antiperovskite Na₃OI
functional: ML-r2SCAN meta-GGA
ion-clamped dielectric constant: 3.30